Machine-learning estimates, not calculations

[ML-predicted r²SCAN+rVV10] CaMgC2O6 (10-14) [R-3] covered by KI (100) [Fm-3m]: work of separation W_sep = 0.38 J m⁻²
[ML-predicted r²SCAN+rVV10] YSi2 (103) [I4_1/amd] covered by LaGa2 (10-12) [P6/mmm]: work of separation W_sep = 1.71 J m⁻²
[ML-predicted r²SCAN+rVV10] Cr(110) on LaPO4(010) (monazite structure) (remark: this method failed a lab check: a work of adhesion's change between two substrates): work of separation W_sep = 0.84 J m⁻²
[ML-predicted r²SCAN+rVV10] CuAlO2 (11-20) [P6_3/mmc] covered by TaS2 (0001) [P6_3/mmc] (remark: this method failed a lab check: work of separation): work of separation W_sep = 0.66 J m⁻²
[ML-predicted r²SCAN+rVV10] CaO2H2 (0001) [P-3m1] covered by HfTe2 (0001) [P-3m1] (remark: this method failed a lab check: work of separation): work of separation W_sep = 0.24 J m⁻²
[ML-predicted r²SCAN+rVV10] NaYS2 (0001) [R-3m] covered by ZnS (111)A [F-43m]: work of separation W_sep = 0.78 J m⁻²
[ML-predicted r²SCAN+rVV10] GeTe (11-20) [R3m] covered by Sr2GeSe4 (010) [Ama2]: work of separation W_sep = 0.52 J m⁻²
[ML-predicted r²SCAN+rVV10] Sr (001)/HfC (001) interface (remark: this method has passed no lab check, and failed one on pairs that react): work of separation W_sep = 1.24 J m⁻²
[ML-predicted r²SCAN+rVV10] YbSi2 (10-11) [P6/mmm] covered by TmMg (110) [Pm-3m]: work of separation W_sep = 2.19 J m⁻²
[ML-predicted r²SCAN+rVV10] P63/mmc Hf(10-10) on P42/mnm MoO2(001): work of separation W_sep = 4.32 J m⁻²
[ML-predicted r²SCAN+rVV10] P4/nmm InBi(001) on P63/mmc NiSb(10-10): work of separation W_sep = 0.95 J m⁻²
[ML-predicted r²SCAN+rVV10] Pb (001)/ZrSi (210) interface (remark: this method has passed no lab check, and failed one on pairs that react): work of separation W_sep = 1.29 J m⁻²
[ML-predicted r²SCAN+rVV10] R-3m Bi2Te3(0001) on Pnma Sb2S3(100): work of separation W_sep = 0.2 J m⁻²
[ML-predicted r²SCAN+rVV10] Pm-3m CuAu3(110) on R-3m Bi(01-12): work of separation W_sep = 1.5 J m⁻²
[ML-predicted r²SCAN+rVV10] Cmcm CrB(111) on I4/mmm In(110): work of separation W_sep = 1.96 J m⁻²
[ML-predicted r²SCAN+rVV10] HoTe (100) [Fm-3m] covered by Cd (10-11) [P6_3/mmc]: work of separation W_sep = 1.06 J m⁻²
[ML-predicted r²SCAN+rVV10] P-3m1 PtTe2(0001) on P4/nmm PaAs2(001): work of separation W_sep = 0.61 J m⁻²
[ML-predicted r²SCAN+rVV10] Im-3m K(110) on Pnnm NiSb2(010): work of separation W_sep = 1.21 J m⁻²
[ML-predicted r²SCAN+rVV10] Hf3Te2 (001) [I4/mmm] covered by NdS (100) [Fm-3m]: work of separation W_sep = 0.54 J m⁻²
[ML-predicted r²SCAN+rVV10] Cs2O (10-14) [R-3m] covered by PbTiO3 (210) [P4mm]: work of separation W_sep = 1.69 J m⁻²
[ML-predicted r²SCAN+rVV10] Al (111) [Fm-3m] covered by Be (0001) [P6_3/mmc]: work of separation W_sep = 2.15 J m⁻²
[ML-predicted r²SCAN+rVV10] GaAs (111)B [F-43m] covered by Co2MnGe (111) [Fm-3m] (remark: this method failed a lab check: work of separation): work of separation W_sep = 2.9 J m⁻²
[ML-predicted r²SCAN+rVV10] Mg (0001) [P6_3/mmc] covered by La10Si8O3 (10-10) [P6/mmm]: work of separation W_sep = 1.34 J m⁻²
[ML-predicted r²SCAN+rVV10] ScPdSb (110) [F-43m] covered by PbCl2 (100) [Pnma]: work of separation W_sep = 1.01 J m⁻²